Calculated results with some random noise added

formula  symmetry  system  theory  remark  result
θ-Al2O3  -  vacancy-assisted C on O sites (with V_O), q = 0  approximate HSE06  r2SCAN's barrier changed by +0.39 eV from the smaller supercell to the larger, so it may not be converged in the cell's size  kinetic barrier to long-range diffusion (along [0 1 0]) 3.05 eV
HfO2  P21/c  vacancy-mediated N_O (V_O partner), q = +1, monoclinic  approximate r2SCAN  -  migration barrier (along [1 -1 0]) 2.81 eV
wurtzite ZnO  -  Ti_Zn bound to a nearest-neighbour Zn vacancy with charge 0  approximate HSE06  -  diffusion barrier (within the (0 0 1) plane) 1.29 eV
TiO2  P42/mnm  Hf migration by the interstitial mechanism, rutile, charge +4  approximate r2SCAN  In r2SCAN a form with the displaced host atom further from the guest, or the host further rearranged, lies up to 0.6 eV below the lowest compact form  diffusion barrier (along [0 0 1]) 1.37 eV
C  -  -2 state of Ga substituting C and migrating via a C vacancy, diamond-cubic, unpaired electrons: 1  approximate HSE06  r2SCAN's barrier changed by -0.39 eV from the smaller supercell to the larger, so it may not be converged in the cell's size  migration barrier (in all three dimensions) 8.2 eV
Si3N4  P63/m  +2 state of O_N bound to a nearest-neighbour N vacancy, β-phase  approximate r2SCAN  At the highest saddle the closed shell isn't the lowest electronic state  migration energy (along [0 0 1]) 5.02 eV
ZnSe  -  interstitial Ga atoms [+3], zinc-blende  approximate r2SCAN  -  rate-limiting migration barrier (in all three dimensions) 1.8 eV
ZrO2  -  He_i with charge 0, monoclinic  approximate r2SCAN  -  hopping barrier for long-range diffusion (within the (1 0 0) plane) 1.53 eV
La2O3  P-3m1  Ru migration by the interstitial mechanism, hexagonal, charge +1, unpaired electrons: 1  approximate HSE06  -  migration barrier (within the (0 0 1) plane) 2.09 eV
Sc2O3  Ia-3  Fe interstitial, q = +3, bixbyite, unpaired electrons: 5  approximate r2SCAN  -  migration barrier (in all three dimensions) 1.32 eV
ZnS  -  -1 state of Cl on interstitial sites, zinc-blende  approximate r2SCAN  -  activation energy for migration (in all three dimensions) 0.45 eV
SnO  -  interstitial Ta in charge state +3, tetragonal  approximate HSE06  r2SCAN's barrier changed by +0.70 eV from the smaller supercell to the larger, so it may not be converged in the cell's size  rate-limiting migration barrier (within the (0 0 1) plane) 2.41 eV
In2O3  Ia-3  mobile interstitial Co in the +2 charge state, bixbyite, unpaired electrons: 3  approximate r2SCAN  -  diffusion barrier (in all three dimensions) 1.35 eV
Ta  -  Co_Ta-V_Ta pair, bcc  approximate r2SCAN  -  energy barrier for diffusion (excluding formation) (in all three dimensions) 1.93 eV
GaP  F-43m  migration of interstitial W, zinc-blende, charge 0  approximate r2SCAN  If the spin changes on the way, to 2 unpaired electrons, the barrier in r2SCAN in the smaller cell could be as low as 2.00 eV; If the spin changes on the way, to 4 unpaired electrons, the barrier in r2SCAN could be as low as 1.76 eV; If the spin changes on the way, to 4 unpaired electrons, the barrier in HSE06 could be as low as 1.84 eV  rate-limiting migration barrier (in all three dimensions) 2.42 eV